Surrogate-model predictions

{"formula": "4H-SiC", "sg": "P63mc", "case": "Sc on Si's site next to interstitial O", "xc": "ML-HSE06", "binding energy for Sc_Si(0) + O_i(+1) → Sc_Si–O_i(+1) [eV]": 1.5}
{"formula": "monoclinic HfO2", "case": "first-neighbour pair formed by the Ta-on-Hf substitution and Cu at an interstitial site", "xc": "surrogate HSE06", "binding energy (positive if they attract) (Ta_Hf(+1) + Cu_i(+1) → Ta_Hf–Cu_i(+2)) [eV]": -0.05}